Estimated by a model fitted to DFT

estimated r2SCAN+rVV10 gives orthorhombic Cu<sub>2</sub>SnTe<sub>3</sub>(101) on a tetragonal NbPd<sub>3</sub>(101) substrate a work of separation W<sub>sep</sub> of 2.95 J/m². estimated r2SCAN+rVV10 gives cubic LaH<sub>2</sub>(111) on a trigonal SrMg<sub>2</sub>Sb<sub>2</sub>(0001) substrate (remark: this method failed a lab check: work of separation) a work of separation W<sub>sep</sub> of 0.97 J/m². estimated r2SCAN+rVV10 gives orthorhombic Co<sub>2</sub>Si(101) on a tetragonal Pd<sub>4</sub>Se(110) substrate a work of separation W<sub>sep</sub> of 3.84 J/m². estimated r2SCAN+rVV10 gives cubic ZnSe<sub>2</sub>(100) on a tetragonal SrHCl(001) substrate a work of separation W<sub>sep</sub> of 0.22 J/m². estimated r2SCAN+rVV10 gives tetragonal CoSn<sub>2</sub>(100) on a cubic Bi<sub>2</sub>Ru<sub>2</sub>O<sub>7</sub>(111) substrate a work of separation W<sub>sep</sub> of 1.33 J/m². estimated r2SCAN+rVV10 predicts that cubic FeNi<sub>3</sub>(100) on a tetragonal SnF<sub>4</sub>(001) substrate (remark: this method failed a lab check: work of separation) has a work of separation W<sub>sep</sub> of 0.86 J/m². estimated r2SCAN+rVV10 predicts that hexagonal LaZn<sub>5</sub>(0001) on an orthorhombic PbO(100) substrate (remark: this method failed a lab check: work of separation) has a work of separation W<sub>sep</sub> of 0.57 J/m². estimated r2SCAN+rVV10 gives R-3m SrSn2As2(0001) on P6/mmm YGa2(0001) a work of separation W<sub>sep</sub> of 1.71 J/m². estimated r2SCAN+rVV10 gives P63/mmc Ta2AlC(0001) on Im-3m Ta(110) a work of separation W<sub>sep</sub> of 5.86 J/m². estimated r2SCAN+rVV10 gives tetragonal RuO<sub>2</sub>(110) on a rhombohedral Bi<sub>2</sub>Te<sub>2</sub>Se(0001) substrate (remark: this method failed a lab check: work of separation) a work of separation W<sub>sep</sub> of 0.48 J/m². estimated r2SCAN+rVV10 gives P-6m2 MoC(10-10) on P63mc MoN(10-11) a work of separation W<sub>sep</sub> of 4.18 J/m². estimated r2SCAN+rVV10 gives cubic Ti<sub>3</sub>InN(100) on a cubic NiO(100) substrate (remark: this method failed a lab check: work of separation) a work of separation W<sub>sep</sub> of 3.32 J/m².